Compound  Space group  Functional  Remark  Estimated band-gap energy [eV]
MgBeZn2P4O14  C2221  ML-HSE06 hybrid DFT  -  6.52
W$_2$AgYO$_8$  No. 12  ML-GW (G₀W₀@r2SCAN)  -  4.74
As$_2$TeSe$_2$  No. 12  ML-DD-RSH-CAM with spin-orbit coupling  -  0.86
SiH3F  P-62m  ML-HSE06 hybrid DFT  -  7.25
NH4LiAsO3F  P21/c  ML-HSE06 hybrid DFT  -  6.17
ScCu$_3$Te$_4$  No. 5  ML-HSE06 hybrid DFT  -  0.00
Sr2TiO4  I4/mmm  ML-GW (G₀W₀@r2SCAN)  -  3.97
Bi$_4$In$_4$Nb$_9$S$_3$  No. 186  ML-HSE06 hybrid DFT  -  0.00
Au$_2$Ga$_8$S  No. 12  ML-HSE06 hybrid DFT  -  0.00
PtPdSe$_4$  No. 14  ML-GW (G₀W₀@r2SCAN)  -  0.56
PdNiAs$_2$O$_7$  No. 14  ML-HSE06 hybrid DFT  -  3.27
Ni7S13  P1  ML-HSE06 hybrid DFT  -  0.24
Au$_3$Er$_3$Sb$_4$  No. 220  ML-HSE06 hybrid DFT  4f levels left out  0.99
MnCu$_2$F$_8$  No. 81  ML-HSE06 hybrid DFT  -  3.11
BaTb2Sb4  P21/c  ML-HSE06 hybrid DFT  4f levels left out  0.00
Cr$_2$AlKO$_8$  No. 14  ML-HSE06 hybrid DFT  -  3.88
LiCsSe  No. 129  ML-HSE06 hybrid DFT  -  3.21
Rb$_2$AsF$_5$  No. 164  ML-HSE06 hybrid DFT  -  6.24
Mg$_7$Cu$_{16}$SrGe$_7$SiSe$_{32}$  No. 111  ML-HSE06 hybrid DFT  -  1.14
Al$_4$Na$_2$Sb$_3$Te$_2$I  No. 115  ML-HSE06 hybrid DFT  -  1.87
HgCu$_7$Li$_7$Na$_7$P$_8$  No. 155  ML-HSE06 hybrid DFT  -  0.00
Li5TlO4  P42/nmc  ML-HSE06 hybrid DFT  -  3.22
WSnCa$_4$N$_6$  No. 215  ML-HSE06 hybrid DFT  -  3.29
GaIn$_{15}$N$_{16}$  No. 4  ML-HSE06 hybrid DFT  -  0.86